Machine-learning estimates, not calculations

Im3̄m Mo (110) on top of Pbcn W₂C (010)
functional: surrogate r2SCAN+rVV10
work of separation: 5.35 J/m²

R3̄c LaCuO₃ (011̄2) on top of I4/mmm La₂BiO₂ (101)
functional: surrogate r2SCAN+rVV10
work of separation: 3.53 J/m²